Machine-learning estimates (not calculations):

rhombohedral intermetallic Mg$_2$Ir$_3$Pd$_3$Pt$_4$ [No. 148] by ML-r2SCAN -> plasma frequency 3.12 eV
Sc3Sr on amorphous ZrO2 by ML-r2SCAN (remark: a learned potential made the glass) -> unrelaxed work of separation 4.22 J/m²
I23 Bi12SiO20(110) on Fd-3m Si(111) by ML-r2SCAN+rVV10 with HSE06 band edges -> valence offset (film less substrate) -1.75 eV
triclinic C$_{11}$H$_{23}$N$_3$OS$_2$ [No. 2], substitutional Si impurity at the H site by ML-DD-RSH-CAM (remark: further charges may be stable) -> transition level above valence band (+1/0) 3.06 eV
VCo$_2$Ga contact to F-terminated diamond(001) by ML-r2SCAN with HSE06 band edges (remark: this method failed a lab check) -> electron barrier 1.12 eV
GaP/In$_{0.6875}$Al$_{0.1875}$Ga$_{0.125}$As, strained to InP (001) by ML-HSE06 + spin-orbit coupling (remark: this method failed a lab check) -> hole barrier from the first layer into the second 0.00 eV
amorphous 54.3MgO·39.4GeO$_2$·6.4La$_2$O$_3$ by ML-r2SCAN+rVV10 (remark: a learned potential made the glass) -> formation energy -2.58 eV/atom
Ti [P63/mmc], dilute Mn solute by ML-r2SCAN -> heat of solution from its element 0.12 eV
PrCl2F [P63/mmc] by ML-HSE06 (remark: 4f levels left out) -> predicted band gap 6.04 eV
Mg2Ag2Au3 [C2/m], (110) surface by ML-r2SCAN -> work function 4.28 eV
monoclinic calcium peroxide (CaO$_2$) [No. 12], substitutional N impurity at the O site by ML-HSE06 (remark: further charges may be stable) -> transition level above valence band (0/-1) 3.04 eV
In$_x$Ga$_{1-x}$As (x = 0.875)/In$_{0.25}$Al$_{0.75}$As$_{0.875}$P$_{0.125}$, strained to InP (001) by ML-HSE06 + spin-orbit coupling (remark: this method failed a lab check) -> electron barrier from the first layer into the second 0.93 eV
a-As$_{18}$S$_{82}$ by ML-r2SCAN+D3 (remark: a learned potential made the glass) -> formation energy 0.02 eV/atom
Cd3CoTaO7 [Aea2] by ML-HSE06 -> predicted band gap 2.30 eV
orthorhombic intermetallic Co$_5$RhGa$_6$ [No. 65] by ML-r2SCAN -> plasma frequency 4.12 eV
monoclinic silver lead chloride (AgPbCl$_6$) [No. 15] by ML-r2SCAN+rVV10 -> hole mass 6.7 m_e
hexagonal WS$_2$(0001)/hexagonal MoS$_2$(0001) interface, fit 2 by ML-r2SCAN+rVV10 (remark: this method failed a lab check) -> work of separation 0.32 J/m²
tetragonal TlRuO(VO$_4$) [No. 76], (110)-oriented surface by ML-r2SCAN -> ionization potential 5.43 eV
amorphous Ga33Te67 by ML-r2SCAN (remark: a learned potential made the glass) -> static dielectric constant 18.8
tetragonal TlAlF$_4$(001) with a tetragonal Ba$_2$OTe(001) overlayer by ML-r2SCAN+rVV10 with HSE06 band edges -> valence offset (film less substrate) 2.60 eV
Al(111)–ZrO$_2$(210) (polar orthorhombic hafnia structure) interface by ML-r2SCAN+rVV10 (remark: this method failed a lab check) -> work of separation 1.19 J/m²
Fe15O28 [P-1] by ML-r2SCAN+U -> mean electron mass 3.4 electron masses
RbNaTi2Cr2O8 [P4/n] by ML-r2SCAN+U -> mean electron mass 3.1 electron masses
rhombohedral rubidium manganese oxide (Rb$_6$Mn$_5$O$_{15}$) [No. 155] by ML-r2SCAN+U and HSE06 -> static permittivity 8.3
CoPt on amorphous HfO2 with 7 O/nm² between them by ML-r2SCAN (remark: a learned potential made the glass; this method failed a lab check) -> effective work function 5.88 eV
a-Hf$_{0.55}$Si$_{0.25}$Al$_{0.2}$O$_{1.707}$N$_{0.129}$ by ML-r2SCAN+rVV10 (remark: a learned potential made the glass) -> Young's modulus 131 GPa
orthorhombic Ba$_2$NbZn$_2$SiNi$_3$ (112) surface [No. 62] by ML-r2SCAN -> surface energy 0.91 J/m²
monoclinic aluminum tin oxide (AlSnO$_2$) [No. 14] by ML-HSE06 -> predicted band gap 0.00 eV
V3W3Al2 [R32], (10-10) surface by ML-RPBE -> adsorption energy of N by RPBE -2.14 eV
InP/GaAs$_{1-x}$Sb$_x$ (x = 0.4375), strained to GaP (001) by ML-HSE06 + spin-orbit coupling (remark: this method failed a lab check) -> electron barrier from the first layer into the second 0.26 eV
amorphous As42Bi10S48 by ML-HSE06 (remark: a learned potential made the glass) -> predicted gap without tail states 2.22 eV
a-Si$_{0.58}$Al$_{0.42}$O$_{0.895}$N$_{0.597}$ by ML-r2SCAN (remark: a learned potential made the glass) -> predicted gap with tail states 3.49 eV